Estimated by a model fitted to DFT

compound	theory	ideal work of separation [J/m^2]
Fm-3m ZrB12(110) on P-6m2 ZrTe(10-10)	estimated r2SCAN+rVV10	1.26